Predictions of a model fitted to DFT for possibly hypothetical materials (not calculations):

1. orthorhombic barium selenide (BaSe) (Pnma): ML-r2SCAN meta-GGA average sound speed v_avg 2.20 km s⁻¹
2. rhombohedral P3 S1 Sc8 Te4 (R-3m): ML-r2SCAN meta-GGA average sound speed v_avg 3.80 km s⁻¹
3. hexagonal Bi2 Cu1 Ti6 (P-62m): ML-r2SCAN meta-GGA average sound speed v_avg 2.98 km s⁻¹
4. Pb4Se2S (R-3m): ML-r2SCAN+rVV10 average sound speed v_avg 1.79 km s⁻¹
5. rhombohedral Er2 O6 Se1 (R32): ML-r2SCAN meta-GGA average sound speed v_avg 2.88 km s⁻¹
6. monoclinic barium selenate (BaSeO4) (P21/c): ML-r2SCAN meta-GGA average sound speed v_avg 2.50 km s⁻¹
7. monoclinic Ba2 Ga2 La4 Pd3 Rh1 (C2/m): ML-r2SCAN meta-GGA average sound speed v_avg 1.60 km s⁻¹
8. Ba4Ca4Mg2Sn2Ge9 (I4mm): ML-r2SCAN meta-GGA average sound speed v_avg 2.71 km s⁻¹
9. CrO2F2 (P-62m): ML-r2SCAN+rVV10 average sound speed v_avg 2.13 km s⁻¹
10. C14H20Cl4N2O4Pa (P-1): ML-r2SCAN+rVV10 average sound speed v_avg 1.82 km s⁻¹
11. monoclinic In2 Pd1 Ti8 (C2/m): ML-r2SCAN meta-GGA average sound speed v_avg 3.10 km s⁻¹
12. monoclinic Ba1 Pd1 Zn11 (C2/m): ML-r2SCAN meta-GGA average sound speed v_avg 2.26 km s⁻¹
13. In2AlP3 (I-4m2): ML-r2SCAN meta-GGA average sound speed v_avg 3.48 km s⁻¹
14. tetragonal In1 Rh3 W2 (P4/mmm): ML-r2SCAN meta-GGA average sound speed v_avg 3.20 km s⁻¹
15. trigonal Ba1 Pd2 Sb2 Sr1 (P-3m1): ML-r2SCAN+rVV10 average sound speed v_avg 2.17 km s⁻¹
16. Sr2AgBi (Fm-3m): ML-r2SCAN+rVV10 average sound speed v_avg 2.11 km s⁻¹
17. tetragonal Mg1 Pd6 Sb1 (P4/mmm): ML-r2SCAN meta-GGA average sound speed v_avg 2.35 km s⁻¹
18. SnB2Se6 (Cmc21): ML-r2SCAN+rVV10 average sound speed v_avg 2.00 km s⁻¹
19. tetragonal N7 P3 Sb2 (P42/mnm): ML-r2SCAN+rVV10 average sound speed v_avg 4.25 km s⁻¹
20. Sr2AgP2 (C2/m): ML-r2SCAN+rVV10 average sound speed v_avg 2.97 km s⁻¹
21. NdRu4Sb12 (Immm): ML-r2SCAN meta-GGA average sound speed v_avg 2.96 km s⁻¹
22. tetragonal Ca5 Ga2 Zn1 (I4/mcm): ML-r2SCAN meta-GGA average sound speed v_avg 2.59 km s⁻¹
23. orthorhombic Ba1 Li1 N1 (Pnma): ML-r2SCAN meta-GGA average sound speed v_avg 2.21 km s⁻¹
24. AgRuF7 (P21/c): ML-r2SCAN+rVV10 average sound speed v_avg 1.65 km s⁻¹
25. double perovskite Ba2CaIrO6: ML-r2SCAN meta-GGA average sound speed v_avg 3.43 km s⁻¹
26. tetragonal Ba2 Zn7 Zr1 (P-4m2): ML-r2SCAN meta-GGA average sound speed v_avg 1.97 km s⁻¹
27. cubic Au1 In2 N1 Sc6 (Fm-3m): ML-r2SCAN meta-GGA average sound speed v_avg 3.53 km s⁻¹
28. monoclinic Cu1 Hf2 P1 (P21/m): ML-r2SCAN meta-GGA average sound speed v_avg 3.28 km s⁻¹
29. Ta3Os(PO4)6 (P1): ML-r2SCAN+U average sound speed v_avg 3.19 km s⁻¹
30. Ti5Ta5Nb2 (P-1): ML-r2SCAN meta-GGA average sound speed v_avg 2.31 km s⁻¹
31. monoclinic Au2 C1 Se1 (Pc): ML-r2SCAN meta-GGA average sound speed v_avg 1.50 km s⁻¹
32. TaAl3S4 (Pmmm): ML-r2SCAN meta-GGA average sound speed v_avg 3.58 km s⁻¹